Formula, Theory, Schottky barrier Φ_n [eV]
Ni(001) on BaO-ended BaZrO3(001) (cubic perovskite structure), ML-r²SCAN+rVV10 with HSE06 band edges, 1.62
Zr-terminated SrZrO₃(101) (orthorhombic perovskite type)–Bi(0001) interface, ML-r²SCAN+rVV10 with HSE06 band edges, 2.61